Estimated by a model fitted to DFT

| Compound | Method | Work of interfacial separation [J/m²] |
|---|---|---|
| orthorhombic Nb3B4 (101)/tetragonal Mo3B2 (100) junction | ML-predicted r2SCAN+rVV10 | 4.84 |
| cubic TiN (100)/fcc Pt (110) junction | ML-predicted r2SCAN+rVV10 | 2.87 |